Predictions of a model fitted to DFT for known or invented materials (not calculations).

According to ML-r2SCAN, CaSnV<sub>2</sub>O<sub>8</sub> (space group P-3m1) has a CBM effective mass of 3.0 m₀. At the ML-r²SCAN+rVV10 level, TlCdInI6 (space group C2) shows a CBM effective mass of 0.96 m₀. According to ML-r²SCAN+rVV10, W<sub>3</sub>MoTe<sub>6</sub>Se<sub>2</sub> (space group P3m1) has a CBM effective mass of 0.54 m₀. According to ML-r²SCAN+rVV10, C<sub>9</sub>H<sub>12</sub>N<sub>4</sub>S (space group P-1) has a CBM effective mass of 5.2 m₀. At the ML-r2SCAN level, CrLuAg2S4 (space group P2/m) shows a CBM effective mass of 1.12 m₀. At the ML-r2SCAN level, CsCa<sub>2</sub>W<sub>2</sub>ReO<sub>12</sub> (space group C2/c) shows a CBM effective mass of 7.0 m₀. According to ML-r²SCAN+rVV10, C<sub>18</sub>H<sub>13</sub>N<sub>5</sub> (space group P-1) has a CBM effective mass of 6.5 m₀. According to ML-r²SCAN+rVV10, Cs<sub>2</sub>SeBr<sub>6</sub> (space group Fm-3m) has a CBM effective mass of 0.42 m₀. At the ML-r²SCAN+rVV10 level, Si<sub>2</sub>TeSe<sub>2</sub> (space group Pbca) shows a CBM effective mass of 0.85 m₀. According to ML-r²SCAN+rVV10, La2ZrSn2Ru2O14 (space group C2/c) has a CBM effective mass of 5.8 m₀. According to ML-r²SCAN+rVV10, CsKPb<sub>2</sub>Cl<sub>6</sub> (space group Amm2) has a CBM effective mass of 0.43 m₀. At the ML-r²SCAN+rVV10 level, Ti(NH<sub>2</sub>)<sub>2</sub>F<sub>2</sub> (space group C2/m) shows a CBM effective mass of 3.4 m₀. At the ML-r²SCAN+U+rVV10 level, Ag<sub>2</sub>MnI<sub>4</sub> (space group P-42m) shows a CBM effective mass of 0.34 m₀. At the ML-r2SCAN level, Ca2TiO4 (space group P21/c) shows a CBM effective mass of 3.3 m₀. According to ML-r2SCAN, Pu<sub>2</sub>V<sub>2</sub>O<sub>7</sub> (space group P2<sub>1</sub>/c) has a CBM effective mass of 9.8 m₀. According to ML-r²SCAN+rVV10, Cd<sub>16</sub>O<sub>3</sub>S<sub>13</sub> (space group P-4b2) has a CBM effective mass of 0.167 m₀. At the ML-r2SCAN level, Ga<sub>2</sub>SiO<sub>5</sub> (space group P2<sub>1</sub>/c) shows a CBM effective mass of 0.37 m₀. At the ML-r²SCAN+rVV10 level, KBa<sub>4</sub>Sb<sub>3</sub>O (space group I4/mcm) shows a CBM effective mass of 1.09 m₀. According to ML-r²SCAN+rVV10, Rb<sub>9</sub>Sr<sub>7</sub>U<sub>3</sub>SnS<sub>21</sub> (space group R3) has a CBM effective mass of 11.3 m₀. According to ML-r2SCAN, CsK<sub>2</sub>AgF<sub>4</sub> (space group Cmcm) has a CBM effective mass of 0.63 m₀. At the ML-r2SCAN level, Cs<sub>2</sub>Pa<sub>2</sub>O<sub>5</sub>F<sub>2</sub> (space group I4/mmm) shows a CBM effective mass of 18.2 m₀. At the ML-r²SCAN+U level, Li<sub>2</sub>MgFeO<sub>4</sub> (space group P2/c) shows a CBM effective mass of 3.6 m₀. At the ML-r²SCAN+rVV10 level, Ge<sub>4</sub>Te<sub>9</sub> (space group Pca2<sub>1</sub>) shows a CBM effective mass of 0.79 m₀. At the ML-r2SCAN level, GdSeF (space group P4/nmm) shows a CBM effective mass of 0.41 m₀. At the ML-r²SCAN+U level, Bi2CuFeO6 (space group P1) shows a CBM effective mass of 2.03 m₀. At the ML-r2SCAN level, Fr<sub>2</sub>CsPaSn<sub>2</sub>O<sub>6</sub> (space group R3m) shows a CBM effective mass of 4.0 m₀. According to ML-r²SCAN+rVV10, C4H7InO5 (space group Cmcm) has a CBM effective mass of 1.15 m₀. At the ML-r²SCAN+rVV10 level, FrAuCl<sub>3</sub> (space group I4/mmm) shows a CBM effective mass of 0.228 m₀. At the ML-r²SCAN+rVV10 level, AgAsF<sub>4</sub> (space group P2<sub>1</sub>/c) shows a CBM effective mass of 1.41 m₀. At the ML-r2SCAN level, Cu2AuF6 (space group C2/c) shows a CBM effective mass of 8.7 m₀. According to ML-r²SCAN+U, V<sub>3</sub>Co<sub>2</sub>Ni<sub>4</sub>As<sub>3</sub>O<sub>22</sub> (space group Cc) has a CBM effective mass of 13.4 m₀. According to ML-r2SCAN, Ba<sub>3</sub>LuB<sub>9</sub>O<sub>18</sub> (space group P6<sub>3</sub>/m) has a CBM effective mass of 0.57 m₀.